| crystal | space group | case | theory | remark | result |
|---|---|---|---|---|---|
| Ca1 Mn1 O6 Te1 | P312 | - | ML-r2SCAN+U | - | mean electron effective mass 5.5 m_e |
| film of AlPb on Al$_2$O$_3$ | - | - | ML-DFT (r2SCAN) | a learned potential made the glass | unrelaxed work of separation 0.78 J/m² |
| Al8 Fe1 La4 Y7 Zn7 | P3m1 | - | ML-DFT (r2SCAN) | - | phonon-limited resistivity at 300 K 127 μΩ cm |
| Ga3 Po3 Ti2 | P6$_3$/mcm | - | ML-DFT (r2SCAN) | - | shear modulus 23.8 GPa |
| glassy B$_{23.9}$Al$_{11}$Ge$_{4.3}$O$_{60.9}$ | - | - | ML-r2SCAN with HSE06's shift | a learned potential made the glass; this method failed a lab check | predicted Tauc gap 6.05 eV |
| Lu1 S1 Sc1 Si1 | Pmma | - | ML-DFT (r2SCAN) | - | bulk modulus 92 GPa |
| zinc metal | I4/mmm | isolated Pt solute atom | ML-DFT (r2SCAN) | - | heat of solution from its element -1.03 eV |
| Ge1 O6 Sr1 Y2 | P2$_1$/c | - | ML-DFT (r2SCAN) | - | predicted band gap 4.65 eV |
| Sr0.5Pb0.5SnO3/LaAl0.25Sc0.75O3 on GdScO3(001) | - | - | an ML model of a dielectric-dependent hybrid+SOC | this method failed a lab check | electron barrier from the first layer into the second 2.43 eV |
| Al1 In1 Sc3 | Pm-3m | neutral scandium monovacancy, Sc-rich | ML-DFT (r2SCAN) | - | formation energy 1.38 eV |
| glassy SiAsTe (atomic ratio Si:As:Te = 21:6:73) | - | - | ML-r2SCAN+D3 | a learned potential made the glass | predicted gap without tail states 1.17 eV |
| film of Pd$_3$Ni on SiO$_2$ | - | - | ML-DFT (r2SCAN) | a learned potential made the glass | unrelaxed work of separation 0.52 J/m² |
| LaYMg3Zn19 | P4/mmm | (212) surface | ML-DFT (r2SCAN) | - | work function 3.90 eV |
| GaAl2Sb3 | Cc | Si on Ga's site, in the growth that favours it most | ML-r2SCAN+rVV10 with HSE06 band edges | further charges may be stable | formation energy with Fermi level in mid gap 0.91 eV |
| B1 Mn1 V1 | P-62m | - | ML-DFT (r2SCAN) | - | plasma frequency 2.35 eV |
| Au3 Ge5 P6 | I-43m | germanium monovacancy | ML-r2SCAN with HSE06 band edges | further charges may be stable | transition level above valence band (+1/0) 0.09 eV |
| Hf3 Si1 | Pm-3n | (310) face | ML-DFT-PBEsol | - | surface energy 1.92 J/m2 |
| gadolinium oxycyanamide | P-3m1 | - | ML-hybrid DFT (HSE06) | - | predicted band gap 5.17 eV |
| FrMg6Zn8SbO17 | P-1 | - | ML-hybrid DFT (HSE06) | - | predicted band gap 3.50 eV |
| BaO-terminated BaSnO$_3$(001)/Ir(001) interface | - | - | ML-r2SCAN+rVV10 with HSE06 band edges | - | electron barrier -0.04 eV |
| Y4Co5Si3 | P2/m | - | ML-DFT-PBEsol | - | phonon-limited resistivity at 300 K 90 μΩ cm |
| glassy Ta$_{20.1}$B$_{11.8}$O$_{68.1}$ | - | - | ML-r2SCAN+rVV10 | a learned potential made the glass | Young's modulus 76 GPa |
| GaSb/In0.25Al0.6875Ga0.0625As on In0.25Ga0.75As(001) | - | - | ML-HSE06+SOC | this method failed a lab check | electron barrier from the first layer into the second 0.00 eV |
| Br6 Ca1 Gd1 Rb1 | P312 | - | ML-hybrid DFT (HSE06) | - | predicted band gap 5.39 eV |
| Ta(110) on GeO2(100) (rutile structure) | - | - | ML-r2SCAN+rVV10 with HSE06 band edges | - | electron barrier 0.15 eV |
| C3 Ga5 Ge6 N8 P1 | Cm | substitutional oxygen on the phosphorus site | ML-r2SCAN with HSE06 band edges | further charges may be stable | transition level above valence band (+1/0) 1.67 eV |
| Ag2 B1 In1 S4 | I-4 | neutral sulfur monovacancy, S-rich | ML-r2SCAN+rVV10 | - | formation energy 1.94 eV |
| Al1 O3 Tm1 | Pnma | - | ML-r2SCAN+U | - | mean electron effective mass 1.27 m_e |
| Sn(100) on YB6(111) (calcium hexaboride structure) | - | - | ML-r2SCAN+rVV10 | this method failed a lab check | work of separation 0.94 J/m² |
| FeMnRu | Imma | (121) surface | ML-DFT (r2SCAN) | - | work function 4.50 eV |
| Ni3 Pt4 | R3 | (4-1-32) face | ML-DFT (r2SCAN) | - | surface energy 1.84 J/m2 |
| C$_6$H$_5$AsP$_2$S$_2$ | P-1 | - | ML-r2SCAN+rVV10 | - | hole mass 3.7 m_e |